Within an ML model of the study of a defect (r²SCAN, against HSE06's band edges), silicon on the arsenic site (Si_As) in B2AsP in P3m1, No. 156 (remark: further charges may be stable) is found to have a defect's formation energy in mid-gap, under the growth that favours it of 0.4 eV.
Within ML-r²SCAN with HSE06 band edges, interstitial Mg in MgSeO4 in Cmce (in the growth that favours it most) (remark: further charges may be stable) is found to have a formation energy with Fermi level in mid gap of 2.2 eV.
Within ML-r²SCAN with HSE06 band edges, bromine on the sulfur site (Br_S) in IrGeS in P21/c, No. 14 (optimal growth conditions for forming the defect) (remark: further charges may be stable) is found to have a formation energy with Fermi level in mid gap of 1.9 eV.
Rhodium on the sulfur site (Rh_S) in Ag2SnTeS2 in Imm2, No. 44 (optimal growth conditions for forming the defect) was studied in ML-r²SCAN+rVV10 with HSE06 band edges (remark: further charges may be stable), where its formation energy with Fermi level in mid gap equals 2.4 eV.
Within ML-r²SCAN with HSE06 band edges, silicon on the arsenic site (Si_As) in Ca5Ga2As6 in Pbam, No. 55 (optimal growth conditions for forming the defect) (remark: further charges may be stable) is found to have a formation energy with Fermi level in mid gap of 1.1 eV.
Within ML-r²SCAN with HSE06 band edges, silicon on the gallium site (Si_Ga) in Ag2GaBSe4 in I-4, No. 82 (optimal growth conditions for forming the defect) (remark: further charges may be stable) is found to have a formation energy with Fermi level in mid gap of 0.9 eV.
O on N's site in BN in P63mc (in the growth that favours it most) was studied in ML-r²SCAN with HSE06 band edges (remark: further charges may be stable), where its formation energy with Fermi level in mid gap equals 1.9 eV.
A vacant oxygen site (Va_O) in Sc6MoO12 in R-3, No. 148 (optimal growth conditions for forming the defect) was studied in ML-r²SCAN with HSE06 band edges (remark: further charges may be stable), where its formation energy with Fermi level in mid gap equals -0.5 eV.